Compound, Symmetry, Functional, Absorptive part ε2 of the complex permittivity for 633 nm light
hexagonal ThPdAl, #189, ML-r2SCAN, 26
orthorhombic CrTc5Mo6, #71, ML-r2SCAN, 35